Machine-learning estimates, not calculations

The Fe_Hf-Ti_Hf pair in monoclinic HfO2 was studied in ML-estimated HSE06, where its fixed-charge binding energy for Fe_Hf(-2) + Ti_Hf(0) → Fe_Hf–Ti_Hf(-2) equals 0.21 eV. Within ML-predicted HSE06, an O_i interstitial beside a Be_Al substitution in α-Al2O3 [R-3c] is found to have a binding energy associated with Be_Al(-1) + O_i(0) → Be_Al–O_i(-1) of 0.65 eV. Within surrogate HSE06, P occupying one Si site as a nearest neighbour of Sb at a site normally held by Si in 3C-SiC is found to have a pair binding energy for a Fermi level at mid-gap of -0.44 eV.